ML-r2SCAN meta-GGA gives K2ZrU3O12 in Pbca an elastic modulus c44 of 34 GPa.